Task: estimate the ML model of the study of a defect (r2SCAN, against HSE06's band edges, with one trapped carrier's self-interaction removed) result for Al replacing Mg in RbLaMgTe₃ (Cmcm, no. 63) (remark: further charges may be stable).
Answer: defect formation energy E_f (E_F at midgap, most favorable chemical potentials) 0.06 eV

Q: What does an ML model of the study of a defect (r2SCAN+rVV10, against HSE06's band edges) give for an interstitial C atom in stannite Cu₂MgSnS₄ (remark: further charges may be stable)?
A: The defect formation energy E_f (E_F at midgap, most favorable chemical potentials) is 4.14 eV.

Task: estimate the ML-r2SCAN with HSE06 band edges result for a Cs-on-vanadium antisite in CsCu₂VTe₄ (Ama2, no. 40) (under the most favorable growth conditions for the defect) (remark: further charges may be stable).
Answer: formation energy (E_F = E_g/2) 2.80 eV

Task: estimate the ML-r2SCAN with HSE06 band edges result for a native Ge interstitial in ZnGeO₃ (C2/c, no. 15) (under the most favorable growth conditions for the defect) (remark: further charges may be stable).
Answer: formation energy (E_F = E_g/2) 1.15 eV

Q: What does an ML model of the study of a defect (r2SCAN, against HSE06's band edges) give for an interstitial Cu atom in BaTi₄O₉ (Pmmn, no. 59) (remark: further charges may be stable)?
A: The defect formation energy E_f (E_F at midgap, most favorable chemical potentials) is 0.19 eV.

Task: estimate the ML-r2SCAN with HSE06 band edges result for Se replacing P in MgP₂ (P4₃2₁2, no. 96) (under the most favorable growth conditions for the defect) (remark: further charges may be stable).
Answer: formation energy (E_F = E_g/2) 1.78 eV

Task: estimate the ML-r2SCAN with HSE06 band edges result for Br on O's site in RbTaO3 (C2/m) (in the growth that favours it most) (remark: further charges may be stable).
Answer: formation energy (E_F = E_g/2) 0.19 eV

Q: What does an ML model of the study of a defect (r2SCAN+rVV10, against HSE06's band edges) give for Pb replacing Bi in BiS₂ (C2/m, no. 12) (remark: further charges may be stable)?
A: The defect formation energy E_f (E_F at midgap, most favorable chemical potentials) is 0.09 eV.

Task: estimate the ML-r2SCAN with HSE06 band edges result for Zr replacing Nb in Sr₂GaNbO₆ (I4/m, no. 87) (under the most favorable growth conditions for the defect) (remark: further charges may be stable).
Answer: formation energy (E_F = E_g/2) -0.80 eV

Task: estimate the ML-r2SCAN+rVV10 with HSE06 band edges result for Ga replacing vanadium in AgVO₃·H₂O (Pnma, no. 62) (under the most favorable growth conditions for the defect) (remark: further charges may be stable).
Answer: formation energy (E_F = E_g/2) 2.49 eV

Task: estimate the ML-r2SCAN with HSE06 band edges result for a vanadium-on-Li antisite in SrLi₇V₂Cu₃S₁₁ (R-3m, no. 166) (under the most favorable growth conditions for the defect) (remark: further charges may be stable).
Answer: formation energy (E_F = E_g/2) 1.20 eV

Q: What does ML-r2SCAN with HSE06 band edges give for an interstitial H atom in SrY₂Si₃O₁₀ (P-1, no. 2) (under the most favorable growth conditions for the defect) (remark: further charges may be stable)?
A: The formation energy (E_F = E_g/2) is 1.14 eV.

Task: estimate the ML-r2SCAN+rVV10 with HSE06 band edges result for N replacing Se in BSe (R3m, no. 160) (under the most favorable growth conditions for the defect) (remark: further charges may be stable).
Answer: formation energy (E_F = E_g/2) 1.91 eV

Q: What does an ML model of the study of a defect (r2SCAN, against HSE06's band edges, with one trapped carrier's self-interaction removed) give for Cu replacing Cd in CdZn₃S₄ (Pmn2₁, no. 31) (remark: further charges may be stable)?
A: The defect formation energy E_f (E_F at midgap, most favorable chemical potentials) is 0.16 eV.

Q: What does ML-r2SCAN with HSE06 band edges give for N on S's site in Zn2SeS (R3m) (in the growth that favours it most) (remark: further charges may be stable)?
A: The formation energy (E_F = E_g/2) is 1.51 eV.

Q: What does ML-r2SCAN+rVV10 with HSE06 band edges give for a Te-on-Zn antisite in HgZn₃Te₄ (Pmn2₁, no. 31) (under the most favorable growth conditions for the defect) (remark: further charges may be stable)?
A: The formation energy (E_F = E_g/2) is 1.65 eV.